Estimated by a model fitted to DFT

Pt2Si(100) covered by YB2(10-10)
functional: surrogate r²SCAN+rVV10
work of interfacial separation: 4 J/m2